A fitted model's guesses for known or invented materials (not calculations)

ML-r²SCAN+rVV10 with HSE06 band edges predicts that a C-for-P substitution in AgGa3P2Te2 in P-4m2, No. 115 (remark: further charges may be stable) has an acceptor level (0/-1) above Ev of 0.1 eV. ML-PBE0 gives YScO3 in I422 an electronic contribution to the dielectric constant of 3.5.